Q: What does ML-r2SCAN meta-GGA give for the (Sn_Y + Y_Sn) defect complex in YZr3Pt4Sn3Sb (P-43m, no. 215) (charge: 0)?
A: The energy required to interchange two atoms on nearby lattice sites is 2.5 eV.

Q: What does ML-r2SCAN meta-GGA give for the (Cu_P + P_Cu) defect complex in CuPSe2 (I-42d, no. 122) (charge: 0)?
A: The energy required to interchange two atoms on nearby lattice sites is 1.6 eV.

Q: What does ML-r2SCAN meta-GGA give for the (Al_Ge + Ge_Al) defect complex in Ho2AlGe2 (Immm, no. 71) (charge: 0)?
A: The energy required to interchange two atoms on nearby lattice sites is 0.9 eV.

Q: What does ML-r2SCAN meta-GGA give for the (Si_Pd + Pd_Si) defect complex in BaPdSi (P213, no. 198) (charge: 0)?
A: The energy required to interchange two atoms on nearby lattice sites is 1.7 eV.

Q: What does ML-r2SCAN+U give for the (Cs_Mo + Mo_Cs) defect complex in Cs2Mo4O13 (P63, no. 173) (charge: 0)?
A: The energy required to interchange two atoms on nearby lattice sites is 4.9 eV.

Q: What does ML-r2SCAN meta-GGA give for the (Ca_Ru + Ru_Ca) defect complex in Ba3CaRu2O9 (P-3m1, no. 164) (charge: 0)?
A: The energy required to interchange two atoms on nearby lattice sites is 3.4 eV.

Task: estimate the ML-r2SCAN meta-GGA result for the (C_I + I_C) defect complex in C7H5IO (P212121, no. 19) (charge: 0).
Answer: energy required to interchange two atoms on nearby lattice sites 3.4 eV

Q: What does ML-r2SCAN meta-GGA give for the (Ag_Mg + Mg_Ag) defect complex in AgMgVSe4 (Pnma, no. 62) (charge: 0)?
A: The energy required to interchange two atoms on nearby lattice sites is 0.4 eV.